Surrogate-model predictions

ML-predicted r²SCAN+rVV10 predicts that marcasite-type CuSe2(010)/cubic FeRh(110) has a W_sep of 2.53 J m⁻².